Rough figures, taken from calculations and perturbed at random.

The segregation energy (from the interior of Si0.75Ge0.25) that approximate r2SCAN assigns to substitutional B on Ge or Si sites at the Si0.75Ge0.25/Si(001) interface (0.84×10¹⁴/cm²) (remark: the alloy is an ordered stand-in) is 0.08 eV.
When Li as an interstitial at the interface of Si0.5Ge0.5 on Si(001) (0.84×10¹⁴ per cm²) (remark: the alloy is an ordered stand-in) is treated with approximate r2SCAN, the segregation energy (from the interior of Si) is about -0.10 eV.
The approximate HSE06 functional places the segregation energy (from the interior of Ge) for the Br interstitial at the interface between Si0.5Ge0.5 and the Ge(001) substrate (1.55×10¹⁴/cm²) (remark: the alloy is an ordered stand-in) at -0.11 eV.
For reference, the approximate r2SCAN segregation energy (from the interior of AlAs) for N_As at the AlAs/GaAs(001) interface (0.78×10¹⁴/cm²) is about 0.05 eV.
Property: segregation energy (from the interior of InP); system: Bi in place of As or P at the interface of In0.5Ga0.5As on InP(001) (1.43×10¹⁴ per cm²); approximate r2SCAN value: about -0.12 eV.
The value we adopt for the approximate r2SCAN segregation energy (from the interior of Ge) of Mg replacing Ge or Si at the interface between Ge and the Si(110) substrate (0.8×10¹⁴/cm²) is 0.1 eV.
Based on approximate HSE06, the segregation energy (from the interior of Ge) for the Li interstitial at the interface between Si0.5Ge0.5 and the Ge(001) substrate (1.55×10¹⁴/cm²) (remark: the alloy is an ordered stand-in) is estimated at -0.07 eV.
We consider N in place of Ge at the interface of GaAs on Ge(001) (1.55×10¹⁴ per cm²), for which the approximate r2SCAN segregation energy (from the interior of Ge) is about -0.41 eV.
For Te_Sb at the InAs/GaSb(001) interface (1.33×10¹⁴/cm²), the segregation energy (from the interior of GaSb) expected from approximate HSE06 is about -0.1 eV.
Next is B_Al or B_Ga at the Al0.25Ga0.75N/GaN(0001) interface (2.85×10¹⁴/cm²), where approximate HSE06 puts the segregation energy (from the interior of GaN) at -0.05 eV.
Q: What is the approximate r2SCAN segregation energy (from the interior of Si) for substitutional Ga on Ge or Si sites at the Si0.75Ge0.25/Si(001) interface (1.69×10¹⁴/cm²) (remark: the alloy is an ordered stand-in)? A: -0.13 eV.
